Machine-learning estimates for real and hypothetical materials

Task: estimate the ML-HSEsol result for YBi2HfNbO9 in P21.
Answer: ε_∞ 4.93

Q: What does ML-r2SCAN+U and HSE06 give for NaCoFeF6 in P-31c?
A: The ε_∞ is 2.17.

Q: What does ML-hybrid DFT (HSE06) give for Ca2SnTeSe2O5 in I4/mmm?
A: The ε_∞ is 5.63.

Task: estimate the ML-DFT (r2SCAN) result for Gd2Zn2SbAsO2 in P4mm.
Answer: ε_∞ 10.2

Task: estimate the ML-r2SCAN and r2SCAN+rVV10 result for hexagonal lithium iodide.
Answer: ε_∞ 3.06

Task: estimate the ML-hybrid DFT (HSE06) result for NF3·3HF in R-3.
Answer: ε_∞ 1.86

Task: estimate the ML-HSE06, on the structure from r2SCAN result for Na4Li5(BO3)3 in C2/c.
Answer: ε_∞ 2.37

Q: What does ML-DFT (r2SCAN) give for Na2PdP2O7 in C2/c?
A: The ε_∞ is 2.79.